crystal & theory & remark & predicted Tauc gap energy E_T [eV] \\
\hline
amorphous Se0.65Ge0.25Te0.1 & ML-r²SCAN with HSE06's shift & a learned potential made the glass; this method failed a lab check & 1.52 \\
amorphous Te0.71S0.23Ge0.06 & ML-r²SCAN with HSE06's shift & a learned potential made the glass; this method failed a lab check & 0.60 \\
amorphous Se0.69Te0.16Ge0.15 & ML-r²SCAN with HSE06's shift & a learned potential made the glass; this method failed a lab check & 1.29 \\
amorphous Hf88Ge12 oxynitride with 84% N & ML-r²SCAN with HSE06's shift & a learned potential made the glass; this method failed a lab check & 2.84 \\
amorphous B0.31Zr0.24Sc0.24La0.21O1.62 & ML-r²SCAN with HSE06's shift & a learned potential made the glass; this method failed a lab check & 5.50 \\
amorphous Al45Hf36Y19 oxynitride with 45% N & ML-r²SCAN with HSE06's shift & a learned potential made the glass; this method failed a lab check & 3.75 \\
amorphous Hf0.61Zr0.25Al0.14O1.93 & ML-r²SCAN with HSE06's shift & a learned potential made the glass; this method failed a lab check & 5.35 \\
amorphous Ta0.59Mg0.41O1.89 & ML-r²SCAN with HSE06's shift & a learned potential made the glass; this method failed a lab check & 4.90 \\
amorphous Ti0.46Ge0.44Ta0.1O2.05 & ML-r²SCAN with HSE06's shift & a learned potential made the glass; this method failed a lab check & 4.43 \\
amorphous La53P23Si20Ba4 oxide & ML-r²SCAN with HSE06's shift & a learned potential made the glass; this method failed a lab check & 6.13 \\
amorphous Ti0.6Pb0.21Nb0.19O1.89 & ML-r²SCAN with HSE06's shift & a learned potential made the glass; this method failed a lab check & 3.78 \\
amorphous Hf0.7B0.27Ge0.03O1.86 & ML-r²SCAN with HSE06's shift & a learned potential made the glass; this method failed a lab check & 5.62 \\